Values estimated by a neural network for materials that may not exist.

## InAlTe3 in Cc, Hg on the In site, in the growth that favours it most
ML-r²SCAN+rVV10 with HSE06 band edges results
remark: further charges may be stable
energy of defect formation with the Fermi level at the gap centre: 0.15 eV

## Tl4Sn3O12 in P-1, Al on the Sn site, in the growth that favours it most
ML-r²SCAN with HSE06 band edges results
remark: further charges may be stable
energy of defect formation with the Fermi level at the gap centre: 1.85 eV

## gadolinium pyrogermanate in P2_1/c, vacant Gd site, in the growth that favours it most
ML-r²SCAN with HSE06 band edges results
remark: further charges may be stable
energy of defect formation with the Fermi level at the gap centre: 3.18 eV

## corundum-type Mg4Nb2O9, vacant O site, in the growth that favours it most
ML-r²SCAN with HSE06 band edges results
remark: further charges may be stable
energy of defect formation with the Fermi level at the gap centre: 0.46 eV

## Na3Y2NpSe6 in C2/m, Y-on-Na antisite defect, in the growth that favours it most
ML-r²SCAN with HSE06 band edges results
remark: further charges may be stable
energy of defect formation with the Fermi level at the gap centre: -0.50 eV

## LaTlO3 in Pnma, Tl interstitial, in the growth that favours it most
ML-r²SCAN with HSE06 band edges results
remark: further charges may be stable
energy of defect formation with the Fermi level at the gap centre: 2.68 eV

## MgGeO2 in R-3m, Sm on Ge's site, in the growth that favours it most
ML-r²SCAN+rVV10 with HSE06 band edges results
remark: further charges may be stable
energy of defect formation with the Fermi level at the gap centre: 2.65 eV

## ordered Ba0.5Ca0.5O in Cmcm, Ca-on-Ba antisite defect, in the growth that favours it most
ML-r²SCAN with HSE06 band edges results
remark: further charges may be stable
energy of defect formation with the Fermi level at the gap centre: 0.60 eV

## ordered Ba1.5Sr0.5ZnMoO6 in R3m, vacant Zn site, in the growth that favours it most
ML-r²SCAN with HSE06 band edges results
remark: further charges may be stable
energy of defect formation with the Fermi level at the gap centre: 1.66 eV

## LaScO3 in Pnma, Pd on O's site, in the growth that favours it most
ML-r²SCAN with HSE06 band edges results
remark: further charges may be stable
energy of defect formation with the Fermi level at the gap centre: 3.56 eV

## cadmium titanate in R3c, O interstitial, in the growth that favours it most
ML-r²SCAN with HSE06 band edges results
remark: further charges may be stable
energy of defect formation with the Fermi level at the gap centre: 2.81 eV

## lutetium tantalate in P2/c, Ti on the Ta site, in the growth that favours it most
ML-r²SCAN with HSE06 band edges results
remark: further charges may be stable
energy of defect formation with the Fermi level at the gap centre: -0.21 eV

## DyRhO3 in Pnma, interstitial Dy, in the growth that favours it most
ML-r²SCAN with HSE06 band edges results
remark: further charges may be stable
energy of defect formation with the Fermi level at the gap centre: 6.98 eV

## MgTa2Ir3Bi3 in Cc, Pb on Bi's site, in the growth that favours it most
ML-r²SCAN with HSE06 band edges results
remark: further charges may be stable
energy of defect formation with the Fermi level at the gap centre: 0.23 eV

## Li2N2Se in P6_3/mmc, C on the N site, in the growth that favours it most
ML-r²SCAN with HSE06 band edges results
remark: further charges may be stable
energy of defect formation with the Fermi level at the gap centre: 1.58 eV

## SrGeTeO6 in P312, N on the O site, in the growth that favours it most
ML-r²SCAN with HSE06 band edges results
remark: further charges may be stable
energy of defect formation with the Fermi level at the gap centre: 4.19 eV

## spinel magnesium orthogermanate, Al on the Mg site, in the growth that favours it most
ML-r²SCAN with HSE06 band edges results
remark: further charges may be stable
energy of defect formation with the Fermi level at the gap centre: -0.49 eV

## BaHfSi3O9 in P-6c2, Na on the Ba site, in the growth that favours it most
ML-r²SCAN with HSE06 band edges results
remark: further charges may be stable
energy of defect formation with the Fermi level at the gap centre: 0.09 eV

## LaVO4 in I41/amd, interstitial H, in the growth that favours it most
ML-r²SCAN with HSE06 band edges results
remark: further charges may be stable
energy of defect formation with the Fermi level at the gap centre: 0.12 eV

## calcium telluride in Fm-3m, N on the Te site, in the growth that favours it most
ML-r²SCAN+rVV10 with HSE06 band edges results
remark: further charges may be stable
energy of defect formation with the Fermi level at the gap centre: 1.87 eV

## Y3ScO6 in R-3, Cl on the O site, in the growth that favours it most
ML-r²SCAN with HSE06 band edges results
remark: further charges may be stable
energy of defect formation with the Fermi level at the gap centre: -0.17 eV

## Al2SbAs in I-42d, Pd on Al's site
an ML model of the study of a defect (r²SCAN+rVV10, against HSE06's band edges) results
remark: further charges may be stable
defect formation energy E_f (E_F at midgap, most favorable chemical potentials): 2.78 eV

## KTbS2 in R-3m, vacant K site, in the growth that favours it most
ML-r²SCAN+rVV10 with HSE06 band edges results
remark: further charges may be stable
energy of defect formation with the Fermi level at the gap centre: 0.19 eV

## Mg2GeSiAs4 in P21, interstitial Cr
an ML model of the study of a defect (r²SCAN+rVV10, against HSE06's band edges) results
remark: further charges may be stable
defect formation energy E_f (E_F at midgap, most favorable chemical potentials): 1.94 eV